ML estimates for materials that may not exist (not calculations).

Compound & Symmetry & Method & Energy of formation [eV/atom] \\
\hline
RbB4CN3 & Pmma & ML-r2SCAN & -0.98 \\
GaAu3Pd6 & R-3m & ML-r2SCAN & -0.22 \\
SbFeO4Se & P2_12_12_1 & ML-r2SCAN+U+rVV10 & -1.25 \\
CeTi3Mn5Nb2Pt & P4mm & ML-r2SCAN & -0.20 \\
thallium(I) sulfide & Fm-3m & ML-r2SCAN & -0.36 \\
KZnSO4F & C2/c & ML-r2SCAN+rVV10 & -2.04 \\
Pd7LaAs2 & I4/mmm & ML-r2SCAN & -0.57 \\
ZnKF4 & Cmmm & ML-r2SCAN+U & -2.36 \\